Approximate values from a learned model (not first-principles results):

With ML-DFT-r2SCAN, we obtain for the KAu4Al6(103) surface (I4/mmm, tetragonal) a work function of 3.7 eV.